Neural-network predictions (not simulated directly):

With ML-HSE06 with spin–orbit coupling, we obtain for In0.5625Al0.0625Ga0.375As/AlAs0.1875Sb0.8125 on In0.375Ga0.625As(001) (remark: this method failed a lab check) a conduction band offset of AlAs₀.₁₈₇₅Sb₀.₈₁₂₅ with respect to In₀.₅₆₂₅Al₀.₀₆₂₅Ga₀.₃₇₅As of 0.72 eV.
With ML-HSE06 with spin–orbit coupling, we obtain for an InGaAs (In content 37.5%)/In₀.₂₅Al₀.₇₅As₀.₆₂₅Sb₀.₃₇₅ heterostructure grown on InP(001) (remark: this method failed a lab check) a conduction band offset of In₀.₂₅Al₀.₇₅As₀.₆₂₅Sb₀.₃₇₅ with respect to In₀.₃₇₅Ga₀.₆₂₅As of 0.96 eV.
Calculations on Al0.8125Ga0.1875P/In0.3125Al0.6875As0.6875P0.3125 on GaAs(001) with ML-HSE06 with spin–orbit coupling (remark: this method failed a lab check) yield a conduction band offset of In₀.₃₁₂₅Al₀.₆₈₇₅As₀.₆₈₇₅P₀.₃₁₂₅ with respect to Al₀.₈₁₂₅Ga₀.₁₈₇₅P of 0.41 eV.
With ML-HSE06 with spin–orbit coupling, we obtain for an In₀.₆₂₅Al₀.₂₅Ga₀.₁₂₅P/CdMgS (Cd content 31.25%) heterostructure grown on GaAs(001) (remark: this method failed a lab check) a conduction band offset of Cd₀.₃₁₂₅Mg₀.₆₈₇₅S with respect to In₀.₆₂₅Al₀.₂₅Ga₀.₁₂₅P of -0.12 eV.
Calculations on an InGaAs (In content 81.25%)/AlAsP (P content 37.5%) heterostructure grown on GaAs₀.₆₂₅Sb₀.₃₇₅(001) with ML-HSE06 with spin–orbit coupling (remark: this method failed a lab check) yield a conduction band offset of AlAs₀.₆₂₅P₀.₃₇₅ with respect to In₀.₈₁₂₅Ga₀.₁₈₇₅As of 0.57 eV.
Calculations on In0.375Ga0.625As/Al0.75Ga0.25As on Ge(110) with ML-HSE06 with spin–orbit coupling (remark: this method failed a lab check) yield a conduction band offset of Al₀.₇₅Ga₀.₂₅As with respect to In₀.₃₇₅Ga₀.₆₂₅As of 0.49 eV.
With ML-HSE06 with spin–orbit coupling, we obtain for an AlGaP (Al content 81.25%)/AlAsP (P content 93.75%) heterostructure grown on GaAs(001) (remark: this method failed a lab check) a conduction band offset of AlAs₀.₀₆₂₅P₀.₉₃₇₅ with respect to Al₀.₈₁₂₅Ga₀.₁₈₇₅P of -0.07 eV.
With ML-HSE06 with spin–orbit coupling, we obtain for an InAlP (In content 68.75%)/InGaP (In content 56.25%) heterostructure grown on GaAs(001) (remark: this method failed a lab check) a conduction band offset of In₀.₅₆₂₅Ga₀.₄₃₇₅P with respect to In₀.₆₈₇₅Al₀.₃₁₂₅P of -0.18 eV.
With ML-HSE06 with spin–orbit coupling, we obtain for an In₀.₁₈₇₅Al₀.₁₂₅Ga₀.₆₈₇₅As/Al₀.₂₅Ga₀.₇₅As₀.₈₁₂₅P₀.₁₈₇₅ heterostructure grown on In₀.₈₇₅Al₀.₁₂₅P(001) (remark: this method failed a lab check) a conduction band offset of Al₀.₂₅Ga₀.₇₅As₀.₈₁₂₅P₀.₁₈₇₅ with respect to In₀.₁₈₇₅Al₀.₁₂₅Ga₀.₆₈₇₅As of 0.30 eV.
With ML-HSE06 with spin–orbit coupling, we obtain for a ZnCdTe (Zn content 31.25%)/HgMgTe (Hg content 62.5%) heterostructure grown on CdTe(110) (remark: this method failed a lab check) a conduction band offset of Hg₀.₆₂₅Mg₀.₃₇₅Te with respect to Zn₀.₃₁₂₅Cd₀.₆₈₇₅Te of -0.45 eV.
Calculations on an In₀.₄₃₇₅Al₀.₀₆₂₅Ga₀.₅As₀.₅P₀.₅/GaAsSb (Sb content 25%) heterostructure grown on InP(001) with ML-HSE06 with spin–orbit coupling (remark: this method failed a lab check) yield a conduction band offset of GaAs₀.₇₅Sb₀.₂₅ with respect to In₀.₄₃₇₅Al₀.₀₆₂₅Ga₀.₅As₀.₅P₀.₅ of -0.07 eV.
With ML-HSE06 with spin–orbit coupling, we obtain for an InP/InAlAs (In content 50%) heterostructure grown on In₀.₅₆₂₅Al₀.₄₃₇₅As(001) (remark: this method failed a lab check) a conduction band offset of In₀.₅Al₀.₅As with respect to InP of 0.22 eV.
Calculations on a SiGe (Ge content 78.125%)/GaAs heterostructure grown on Si₀.₂₅Ge₀.₇₅(001) with ML-HSE06 with spin–orbit coupling (remark: this method failed a lab check) yield a conduction band offset of GaAs with respect to Si₀.₂₁₈₇₅Ge₀.₇₈₁₂₅ of -0.04 eV.
Calculations on GaN/In0.0625Al0.1875Ga0.75N on ZnO(10−10) with ML-HSE06 with spin–orbit coupling (remark: this method failed a lab check) yield a conduction band offset of In₀.₀₆₂₅Al₀.₁₈₇₅Ga₀.₇₅N with respect to GaN of 0.04 eV.
Calculations on an InGaAs (In content 12.5%)/HgMgS (Hg content 18.75%) heterostructure grown on AlAs₀.₁₂₅P₀.₈₇₅(001) with ML-HSE06 with spin–orbit coupling (remark: this method failed a lab check) yield a conduction band offset of Hg₀.₁₈₇₅Mg₀.₈₁₂₅S with respect to In₀.₁₂₅Ga₀.₈₇₅As of -0.11 eV.
Calculations on an AlAs/Al₀.₅Ga₀.₅As₀.₄₃₇₅Sb₀.₅₆₂₅ heterostructure grown on In₀.₂₅Ga₀.₇₅P(001) with ML-HSE06 with spin–orbit coupling (remark: this method failed a lab check) yield a conduction band offset of Al₀.₅Ga₀.₅As₀.₄₃₇₅Sb₀.₅₆₂₅ with respect to AlAs of 0.10 eV.
Calculations on an AlGaAs (Al content 81.25%)/GaAs heterostructure grown on InP(001) with ML-HSE06 with spin–orbit coupling (remark: this method failed a lab check) yield a conduction band offset of GaAs with respect to Al₀.₈₁₂₅Ga₀.₁₈₇₅As of -0.43 eV.
Calculations on Ge/In0.3125Al0.6875As0.75P0.25 on Si0.25Ge0.75(001) with ML-HSE06 with spin–orbit coupling (remark: this method failed a lab check) yield a conduction band offset of In₀.₃₁₂₅Al₀.₆₈₇₅As₀.₇₅P₀.₂₅ with respect to Ge of 0.04 eV.
With ML-HSE06 with spin–orbit coupling, we obtain for a HgMgTe (Hg content 12.5%)/Hg₀.₅Cd₀.₅Se₀.₁₈₇₅Te₀.₈₁₂₅ heterostructure grown on CdTe(110) (remark: this method failed a lab check) a conduction band offset of Hg₀.₅Cd₀.₅Se₀.₁₈₇₅Te₀.₈₁₂₅ with respect to Hg₀.₁₂₅Mg₀.₈₇₅Te of -1.37 eV.
With ML-HSE06 with spin–orbit coupling, we obtain for GaAs0.6875Sb0.3125/Al0.5625Ga0.4375As on GaAs(001) (remark: this method failed a lab check) a conduction band offset of Al₀.₅₆₂₅Ga₀.₄₃₇₅As with respect to GaAs₀.₆₈₇₅Sb₀.₃₁₂₅ of 0.25 eV.
Calculations on an AlSb/In₀.₈₁₂₅Ga₀.₁₈₇₅As₀.₈₁₂₅Sb₀.₁₈₇₅ heterostructure grown on AlSb(110) with ML-HSE06 with spin–orbit coupling (remark: this method failed a lab check) yield a conduction band offset of In₀.₈₁₂₅Ga₀.₁₈₇₅As₀.₈₁₂₅Sb₀.₁₈₇₅ with respect to AlSb of -1.51 eV.
With ML-HSE06 with spin–orbit coupling, we obtain for a GaAsP (P content 31.25%)/SiSn (Sn content 9.375%) heterostructure grown on ZnTe(110) (remark: this method failed a lab check) a conduction band offset of Si₀.₉₀₆₂₅Sn₀.₀₉₃₇₅ with respect to GaAs₀.₆₈₇₅P₀.₃₁₂₅ of -0.03 eV.
With ML-HSE06 with spin–orbit coupling, we obtain for Mg0.0625Zn0.9375O/In0.1875Al0.0625Ga0.75N on GaN(0001) (remark: this method failed a lab check) a conduction band offset of In₀.₁₈₇₅Al₀.₀₆₂₅Ga₀.₇₅N with respect to Mg₀.₀₆₂₅Zn₀.₉₃₇₅O of -0.18 eV.
With ML-HSE06 with spin–orbit coupling, we obtain for an InAlP (In content 62.5%)/AlAsSb (Sb content 12.5%) heterostructure grown on AlP₀.₃₁₂₅Sb₀.₆₈₇₅(110) (remark: this method failed a lab check) a conduction band offset of AlAs₀.₈₇₅Sb₀.₁₂₅ with respect to In₀.₆₂₅Al₀.₃₇₅P of 0.18 eV.